* potassium ruthenium fluoride (K2RuF6) (space group P4/mnc, no. 128): ML-r²SCAN gap slope with pressure -7 meV/GPa
* scandium osmium oxide (Sc2Os2O7) (space group Pnnm, no. 58): ML-r2SCAN+U hole density of states mass 5 m_e
* Pb3Ga3Nb2TaO15 (space group Amm2, no. 38): ML-r²SCAN zero point energy 61 meV/atom
* Zr-Pd-Ga compound ZrPd6Ga (space group P4/mmm, no. 123): ML-r²SCAN elastic constant (C12) 146 GPa